Estimated by a model fitted to DFT

Calculations on S on Te's site next to Si on Zn's site in ZnTe [F-43m] with surrogate HSE06 hybrid DFT yield a complex binding energy for EF at the VBM (positive if bound) of 0.11 eV.